Estimates from a network trained on simulations for possibly hypothetical materials

With ML-r²SCAN, we obtain for YScPd6 (R3, rhombohedral) an interband ε2 averaged over 800–2500 nm of 16.4.